Estimated by a model fitted to DFT

1. CoAl(110)/bismite-structured Bi2O3(−101) interface: ML-r²SCAN+rVV10 (remark: this method failed a lab check: a work of adhesion's change between two substrates) work of separation 1.46 J/m²
2. P4/mcc NbTe4(100) on P63mc CdBr2(0001): ML-r²SCAN+rVV10 (remark: this method failed a lab check: work of separation) work of separation 0.24 J/m²
3. film of α-Pa(110) on tetragonal CuAl2(101): ML-r²SCAN+rVV10 work of separation 2.99 J/m²
4. Fm-3m ZrB12(100) on I-42d CaGeN2(001): ML-r²SCAN+rVV10 (remark: this method failed a lab check: work of separation) work of separation 3.25 J/m²
5. Pnma Ir2Si(001) on C2/m TaTe2(20-1): ML-r²SCAN+rVV10 work of separation 1.06 J/m²
6. film of antifluorite Rh2P(110) on defect chalcopyrite ZnIn2Se4(001): ML-r²SCAN+rVV10 (remark: this method failed a lab check: work of separation) work of separation 1.5 J/m²
7. film of trigonal Ti2O(10-10) on hexagonal Na3P(10-10): ML-r²SCAN+rVV10 (remark: this method failed a lab check: work of separation) work of separation 1.48 J/m²
8. film of hexagonal BaAg5(11-21) on pyrochlore Bi2Ir2O7(100): ML-r²SCAN+rVV10 work of separation 1.86 J/m²
9. film of hexagonal LaCu2(10-11) on CsCl-type TmTl(100): ML-r²SCAN+rVV10 work of separation 2.24 J/m²
10. film of hexagonal Ru7B3(10-10) on cubic TiW(100) [bcc (100)]: ML-r²SCAN+rVV10 work of separation 5.48 J/m²
11. film of tetragonal Mn3Ga(001) on orthorhombic SiS2(110): ML-r²SCAN+rVV10 (remark: this method failed a lab check: work of separation) work of separation 1.19 J/m²
12. P4/mmm MnPd(110) on P63/mmc Mo2GaC(0001): ML-r²SCAN+rVV10 work of separation 4.18 J/m²